At the ML-r2SCAN+rVV10 level, MgSiN2(100) with a Na(110) overlayer (remark: this method failed a lab check) shows a work of separation of 1.06 J/m².

At the ML model of a dielectric-dependent hybrid with spin–orbit coupling level, β-Al1.5In0.5O3/β-Al0.75In0.25GaO3 on β-In0.5Ga1.5O3(−201) (remark: this method failed a lab check) shows a hole barrier from the first layer into the second of -0.19 eV.

According to ML-DFT (r2SCAN), intermetallic CoNi2Ga3 (P-3m1) has a bulk modulus of 175 GPa.

At the ML-r2SCAN+U level, PtSe2 (P-1) (remark: without LO-TO splitting) shows a highest zone-center phonon of 227 cm⁻¹.

According to ML-DFT (r2SCAN), a (111) slab of niobium titanium silicide Nb4TiSi3 (I4/mcm) has a work function of 4.05 eV.

According to ML-r2SCAN+rVV10 with HSE06 band edges, Bi(01-12)/1L-InSe (remark: this method failed a lab check) has an electron barrier of 0.22 eV.

According to ML-DFT (r2SCAN), Fe0.73Zr0.17B0.1 glass (remark: a learned potential made the glass) has a formation energy of 0.03 eV/atom.

According to ML-DFT (r2SCAN), intermetallic AlZn2NiW (Pmmm) has a plasma frequency of 4.71 eV.

According to ML-r2SCAN+rVV10, the lanthanum nickel telluride La5NiTe2 (Pbam) has a predicted band gap of 0.00 eV.

According to ML-r2SCAN+D3, S0.79Sb0.11As0.1 glass (remark: a learned potential made the glass) has a predicted gap without tail states of 1.81 eV.

According to ML-DFT (LDA), Hf6Mg42Zr3Co2Cu (Pm) has a predicted band gap of 0.00 eV.

According to ML-r2SCAN+rVV10, Nb0.71Ti0.29O2.35 glass (remark: a learned potential made the glass) has a formation energy of -2.96 eV/atom.

At the ML-r2SCAN+rVV10 level, the yttrium gallium antimonide YGaSb2 (P-4m2) (remark: without LO-TO splitting) shows a highest zone-center phonon of 198 cm⁻¹.

At the ML-PBEsol+U level, CrNiGeP3O12 (P-1) shows a static dielectric constant of 7.6.

At the ML model of the study of adsorption in HSE06+D4 (starting from r2SCAN+rVV10's structures) level, a (10-14) slab of lanthanum protactinium carbide LaPaC2 (R-3m) shows an adsorption energy of S by HSE06+D4 of -2.61 eV.

At the ML-r2SCAN+rVV10 with HSE06 band edges level, BaTe3(001) [P-421m]/SrWO4(001) [I41/a] shows a valence offset (film less substrate) of 2.32 eV.

At the ML-r2SCAN with HSE06's shift level, Ta0.59Bi0.28Ti0.13O2.15 glass (remark: a learned potential made the glass; this method failed a lab check) shows a predicted Tauc gap of 4.16 eV.

At the ML-DFT (r2SCAN) level, Si0.75Y0.13Al0.12O1.88 glass (remark: a learned potential made the glass) shows a static dielectric constant of 5.55.

According to ML-r2SCAN+U and HSE06, Fe2P2BrClO8 (C2/m) has an electronic permittivity of 3.30.

At the ML model of a dielectric-dependent hybrid with spin–orbit coupling level, La0.5Bi0.5Sc0.5In0.5O3/PbHfO3 on SrTiO3(001) (remark: this method failed a lab check) shows an electron barrier from the first layer into the second of -0.85 eV.

According to ML-DFT (r2SCAN), Ta4CrTc4Mo2Ir7 (R-3) has a plasma frequency of 3.21 eV.

According to ML-DFT (r2SCAN), crystalline HfAlN2 on amorphous ZrO2 with 4.5 O/nm² between them (remark: a learned potential made the glass) has a unrelaxed work of separation of 5.40 J/m².

At the ML-r2SCAN with HSE06 band edges level, a vacancy on the indium sublattice (VIn) in Ag2In2SeS3 (C2) (remark: further charges may be stable) shows a transition level above valence band (0/-1) of 0.67 eV.

According to ML-DFT (r2SCAN), the titanium gallium nickel oxide Ti18GaNi3O13 (Pmm2) has a phonon-limited resistivity at 300 K of 90 μΩ cm.